Machine-learning estimates, not calculations

## film of Ta$_2$N (0001) [P-31m] on InSe (0001) [P-6m2]
ML-estimated r²SCAN+rVV10 results
remark: this method failed a lab check: work of separation
work of separation W$_{sep}$: 1.98 J/m2

## film of Sb$_2$Te (0001) [P-3m1] on PtGe (101) [Pnma]
ML-estimated r²SCAN+rVV10 results
work of separation W$_{sep}$: 1.16 J/m2